Estimates, from a fitted model

Columns: ML-estimated formation enthalpy [eV/atom]; ML-estimated atomic volume [Å³/atom]; ML-estimated bulk modulus [GPa]
orthorhombic Br1 O7 Y5 (Cmce, no. 64) is -3.8 15.6 128
LiPd2O2 is -1.0 11.6 126
CaP6 is -0.40 21 40.9
LiAlCH$_2$O$_5$ is -2.1 9.3 44.4
O5 Se1 Zr1 is -2.1 14.8 65
Zn2N6 is 0.43 14.2 28.5
La0.97Nd0.03Pb3 (Pm-3m) is -0.59 30 47.8
B1 Mo1 Si1 is -0.45 11.3 239
K2 Na6 O19 Te7 is -1.6 16.4 30.7
As3Mo is -0.24 17.6 131
B7 Co2 is -0.17 7.3 247
N1 Rb1 is -0.13 26 16.7
GdAl2O4 is -3.6 11.0 175
Bi$_2$Se$_{1.57}$Te$_{1.43}$ is -0.22 31 40.8
Hf2Ir is -0.78 19.4 153
Ga1 Mo1 Ni2 is -0.22 12.7 190
Au2BC2Cl is 0.11 18.0 32.5
Na2 Nb1 O5 is -2.0 13.2 52
C1 Ge1 is 0.12 11.9 198
Ge1 Zr1 is -0.9 18.6 130
Cd1 N3 is 0.53 14.7 38.6
Sc16.42Ga3.96Al0.04 is -0.41 22 68
Sr3GeI2 is -1.4 38 24.5
C1 Ca2 O2 S2 is -2.1 18.3 49.4
Gd2 Hf3 O8 S1 is -3.7 13.8 156
Ca1 H2 S2 is -1.1 18.4 20.8
Ba4 Ge2 K2 S9 is -1.7 28 31.1
ordered Cs$_{0.5}$Li$_{0.5}$Br is -2.0 32 16.3
I1 Ru1 Se1 is -0.35 24 49.1
F10 Lu2 Na1 Yb1 is -4.1 12.8 76
PrOF is -4.2 15.2 122
Ge1 O4 Sr2 is -2.9 15.0 88